At the ML-r2SCAN meta-GGA level, PdPt8Cu2 (C2/m, #12) shows a plasma frequency of 3.47 eV.
At the ML-r2SCAN meta-GGA level, Ca2ErP6Pd9 (P-6c2, #188) shows a formation energy of -0.88 eV/atom.